Estimates from a network trained on simulations:

InCa$_3$Na$_3$As$_4$ (P6$_3$mc) | ML-r2SCAN and r2SCAN+rVV10 | electronic polarisability 45 Å³ per formula unit
BiGa$_3$V$_6$Tb$_2$O$_{24}$ (P-1) | ML-r2SCAN | elastic constant (C33) 194 GPa
AlIn$_3$Ni$_2$ (P6$_3$/mmc) | ML-r2SCAN | interband ε2 (1.25 eV) 23
C6H5AuN6 (Pc) | ML-r2SCAN+rVV10 shifted to the HSE06 gap | refractive index at 589 nm 1.9
MgAg$_2$SiTe$_4$ (I-4), interstitial hydrogen atom (H$_\text{i}$) | ML-r2SCAN+rVV10, against HSE06's band edges | defect's deepest level, from the nearer band edge 0.7 eV
Y2AgMoO5 (C2/m) | ML-r2SCAN+U | density 6.0 g/cm³
Y$_3$AsGe (Pmmn) | ML-r2SCAN | cohesive energy 5.0 eV/atom
BiIrTi$_2$ (I4/mmm) | ML-r2SCAN | size of the spin polarisation at Fermi level 2 %